- Ag7Au (#225): ML-r2SCAN meta-GGA absorptive part of the interband relative permittivity at 1.5 eV 1.06
- CuNSe2 (I-43m): ML-r2SCAN+rVV10 absorptive part of the interband relative permittivity at 1.5 eV 6.9
- BaHf5Si2Ge3 (I4/mcm): ML-r2SCAN meta-GGA absorptive part of the interband relative permittivity at 1.5 eV 16.6
- Tm4OsTe (#62): ML-r2SCAN meta-GGA absorptive part of the interband relative permittivity at 1.5 eV 17.9